Surrogate-model predictions

According to surrogate r²SCAN+rVV10, a MgBe2N2(10-11) (P-3m1)/Sr3As4(110) (Fdd2) junction has a work of separation per unit area of 0.47 J/m^2.
According to surrogate r²SCAN+rVV10, a SrGa4(101) (I4/mmm)/TiB2(10-11) (P6/mmm) junction has a work of separation per unit area of 2.47 J/m^2.
At the surrogate r²SCAN+rVV10 level, a Cr(100) (Im-3m)/BaO2(001) (I4/mmm) junction (remark: this method failed a lab check: work of separation) shows a work of separation per unit area of 4.54 J/m^2.
According to surrogate r²SCAN+rVV10, I4/mmm TaNi2(001) on Ccce AuSn4(010) has a work of separation per unit area of 2.58 J/m^2.
At the surrogate r²SCAN+rVV10 level, a Pd2B(010) (Pnnm)/NdPt2(110) (Fd-3m) junction shows a work of separation per unit area of 3.07 J/m^2.
At the surrogate r²SCAN+rVV10 level, a Zr(0001) (P63/mmc)/AlPO4(0001) (P3121) junction (remark: this method failed a lab check: work of separation) shows a work of separation per unit area of 2.26 J/m^2.
At the surrogate r²SCAN+rVV10 level, P42/mnm MoO2(100) on P4/mmm TiAlN2(001) [rock salt (100)] shows a work of separation per unit area of 2.22 J/m^2.
According to surrogate r²SCAN+rVV10, an AlGaN2(010) (Pmc21) [wurtzite (10-10)]/BN(100) (F-43m) junction has a work of separation per unit area of 2.53 J/m^2.
At the surrogate r²SCAN+rVV10 level, a LaMg3(100) (Fm-3m)/ScTaO4(110) (P2/c) junction (remark: this method failed a lab check: work of separation) shows a work of separation per unit area of 1.44 J/m^2.
According to surrogate r²SCAN+rVV10, a Fe3Al(100) (Fm-3m)/VTc(100) (Pm-3m) junction has a work of separation per unit area of 5.18 J/m^2.
According to surrogate r²SCAN+rVV10, the Ni(111)–anti-CdI2-type Nb2C(01−11) interface (remark: this method has passed no lab check, and failed one on pairs that react) has an interface separation energy of 4.02 J/m^2.
According to surrogate r²SCAN+rVV10, a LaZn(100) (Pm-3m)/Cs2PtCl6(100) (Fm-3m) junction (remark: this method failed a lab check: work of separation) has a work of separation per unit area of 1.62 J/m^2.
At the surrogate r²SCAN+rVV10 level, the Cr(110)–molybdenum disilicide-type MoSi2(001) interface (remark: this method has passed no lab check, and failed one on pairs that react) shows an interface separation energy of 4.03 J/m^2.
According to surrogate r²SCAN+rVV10, a FeCo(110) (Pm-3m)/BaS3(100) (P-421m) junction (remark: this method failed a lab check: work of separation) has a work of separation per unit area of 2.65 J/m^2.
At the surrogate r²SCAN+rVV10 level, P63/mmc K3P(0001) on P41212 SiO2(101) shows a work of separation per unit area of 2 J/m^2.
At the surrogate r²SCAN+rVV10 level, a Hf5Si3(10-10) (P63/mcm)/YbSi2(10-11) (P6/mmm) junction shows a work of separation per unit area of 2.92 J/m^2.
According to surrogate r²SCAN+rVV10, a BaMg2Sb2(0001) (P-3m1)/AlAs(111)B (F-43m) junction has a work of separation per unit area of 1.36 J/m^2.
At the surrogate r²SCAN+rVV10 level, the La(111)–Mo-terminated CuAl2-type Mo2B(001) interface (remark: this method has passed no lab check, and failed one on pairs that react) shows an interface separation energy of 3.07 J/m^2.
According to surrogate r²SCAN+rVV10, a TmAu(100) (Pm-3m)/AlTi4N3(0001) (P63/mmc) junction has a work of separation per unit area of 3.7 J/m^2.
According to surrogate r²SCAN+rVV10, an Ag2GeS3(010) (Cmc21)/LiAlGe(110) (F-43m) junction has a work of separation per unit area of 1.02 J/m^2.
At the surrogate r²SCAN+rVV10 level, a ZrB12(100) (Fm-3m)/NiSb2(010) (Pnnm) junction shows a work of separation per unit area of 1.44 J/m^2.
At the surrogate r²SCAN+rVV10 level, Fm-3m TbAs(100) on Cmcm YGe(111) shows a work of separation per unit area of 1.27 J/m^2.
According to surrogate r²SCAN+rVV10, an YB2(10-11) (P6/mmm)/Ti5Si4(101) (P41212) junction has a work of separation per unit area of 2.82 J/m^2.
At the surrogate r²SCAN+rVV10 level, a Li3As(0001) (P63/mmc)/SrZn2As2(0001) (P-3m1) junction shows a work of separation per unit area of 1.41 J/m^2.